Estimates for ideal, clean interfaces

## film of iron (110) on yttrium fluoride (111) (β-YF3 type)
estimated r²SCAN+rVV10 results
remark: this method failed a lab check: a work of adhesion's change between two substrates
interface separation energy: 0.89 J/m2

## orthorhombic Pd3Te2 (010) covered by antifluorite dirhodium phosphide (110)
estimated r²SCAN+rVV10 results
work of separation per unit area: 2.34 J/m2

## cubic silver bromide (100) covered by cubic strontium chloride (110)
estimated r²SCAN+rVV10 results
work of separation per unit area: 0.45 J/m2

## silica (001) [P41212] covered by monoclinic magnesium tungstate (110)
estimated r²SCAN+rVV10 results
work of separation per unit area: 2.04 J/m2

## rhombohedral RbLuSe2 (0001) covered by delafossite PtCoO2 (01-12)
estimated r²SCAN+rVV10 results
remark: this method failed a lab check: work of separation
work of separation per unit area: 0.47 J/m2

## cubic cesium chloride (100) covered by orthorhombic Ir3Si4 (100)
estimated r²SCAN+rVV10 results
remark: this method failed a lab check: work of separation
work of separation per unit area: 0.57 J/m2

## Pm-3n V3Sb(110) on Cmcm CaAg(001)
estimated r²SCAN+rVV10 results
work of separation per unit area: 2.4 J/m2

## Fm-3m YH2(111) on I4/mmm OsAl2(101)
estimated r²SCAN+rVV10 results
remark: this method failed a lab check: work of separation
work of separation per unit area: 1.93 J/m2

## monoclinic titanium monoxide (201) covered by cubic ScPt3 (110)
estimated r²SCAN+rVV10 results
work of separation per unit area: 3.73 J/m2

## orthorhombic Rb2Se3 (010) covered by orthorhombic perovskite sodium magnesium fluoride (101)
estimated r²SCAN+rVV10 results
work of separation per unit area: 0.58 J/m2

## cubic TbHg (110) covered by fcc rhodium (111)
estimated r²SCAN+rVV10 results
work of separation per unit area: 3.76 J/m2

## tetragonal barium molybdate (101) covered by orthorhombic Y3Ge5 (010)
estimated r²SCAN+rVV10 results
remark: this method failed a lab check: work of separation
work of separation per unit area: 1.01 J/m2

## WC-type molybdenum phosphide (10-11) covered by tetragonal CoPt (100)
estimated r²SCAN+rVV10 results
work of separation per unit area: 3.9 J/m2

## hexagonal tantalum diboride (10-11) covered by cubic Sc3InN (110)
estimated r²SCAN+rVV10 results
work of separation per unit area: 2.58 J/m2